# Neural-network predictions for known or invented materials (not first-principles results)

Within ML-DFT-r2SCAN, Ti₅MnO₁₁ [I4₁] is found to have a hole mass of 19.8 m_e.